ML estimates for possibly hypothetical materials:

Crystal; Space group; Method; Hyperbolic spectral bandwidth Δ(ħω) [eV]
Rh₄Sn₃As; Pm; ML-r²SCAN; 0.001
YGaSn; P6₃/mmc; ML-r²SCAN; 0.000
Sc₄IrSe₃; I4/mmm; ML-r²SCAN; 0.000
Mg₄TaCu₃PRh₃; Cmmm; ML-r²SCAN; 0.000
La₃ZnGa₃Ge₂; P6̄2m; ML-r²SCAN; 0.000
Cu3CdSbS5; C2221; ML-r2SCAN+rVV10; 0.000
SrRh4Ga2Al; P-4m2; ML-r²SCAN; 0.000
Pd₂Cu₄AlSi; P3̄m1; ML-r²SCAN; 0.000